Estimated by a model fitted to DFT

Task: estimate the ML-r2SCAN+rVV10 result for Pm-3m TiTc(100) with an I4/mmm SrGa4(112) overlayer.
Answer: work of separation 3.5 J/m²

Q: What does ML-r2SCAN+rVV10 give for Pb(111) bonded to LaAlO3(11−20) (rhombohedral perovskite structure) (remark: this method failed a lab check: a work of adhesion's change between two substrates)?
A: The work of separation is 0.5 J/m².

Task: estimate the ML-r2SCAN+rVV10 result for R-3m B13C2(0001) with a P6_3/mmc Ru(10-11) overlayer.
Answer: work of separation 4.9 J/m²

Q: What does ML-r2SCAN+rVV10 give for P-43m Cu3TaS4(110) with a Fd-3m YIr2(110) overlayer (remark: this method failed a lab check: work of separation)?
A: The work of separation is 2.2 J/m².

Q: What does ML-r2SCAN+rVV10 give for R-3c PrAlO3(11-20) with a Cmcm InBr(110) overlayer?
A: The work of separation is 0.6 J/m².

Q: What does ML-r2SCAN+rVV10 give for P-3m1 Nd2O2Se(0001) with a Pnma FeB(110) overlayer (remark: this method failed a lab check: work of separation)?
A: The work of separation is 1.3 J/m².

Task: estimate the ML-r2SCAN+rVV10 result for Pm-3m TiRu(110) with a P6/mmm AlB2(0001) overlayer.
Answer: work of separation 4.6 J/m²

Q: What does ML-r2SCAN+rVV10 give for P-3m1 AgScSe2(10-14) with a P6_3/mmc Zr(10-11) overlayer (remark: this method failed a lab check: work of separation)?
A: The work of separation is 2.6 J/m².

Q: What does ML-r2SCAN+rVV10 give for Fd-3m HfMo2(110) with a Pm-3m LaCd(110) overlayer?
A: The work of separation is 3 J/m².

Q: What does ML-r2SCAN+rVV10 give for Pnma Nb2C(201) on Pmc21 AlGaN2(010) [wurtzite (10-10)] (remark: this method failed a lab check: work of separation)?
A: The work of separation is 2.9 J/m².

Task: estimate the ML-r2SCAN+rVV10 result for P6/mmm VB2(10-12) on Fm-3m GeTe(100) (remark: this method failed a lab check: work of separation).
Answer: work of separation 2.4 J/m²

Task: estimate the ML-r2SCAN+rVV10 result for R-3 MnTiO3(10-14) with an Im-3m Cr(110) overlayer (remark: this method failed a lab check: work of separation).
Answer: work of separation 2.1 J/m²

Q: What does ML-r2SCAN+rVV10 give for P-4m2 Si3Ge(110) [diamond structure (100)] with a P6_3/mmc Tl(10-10) overlayer (remark: this method failed a lab check: work of separation)?
A: The work of separation is 1.3 J/m².

Task: estimate the ML-r2SCAN+rVV10 result for Fm-3m KF(100) with a Pm-3m TiRe(111) overlayer (remark: this method failed a lab check: work of separation).
Answer: work of separation 0.8 J/m²

Q: What does ML-r2SCAN+rVV10 give for F-43m DyNiSb(100) with an Im-3m Ta(100) overlayer (remark: this method failed a lab check: work of separation)?
A: The work of separation is 3.1 J/m².

Q: What does ML-r2SCAN+rVV10 give for Fm-3m Na2Te(111) with a 4H SiC(10-10) overlayer?
A: The work of separation is 0.8 J/m².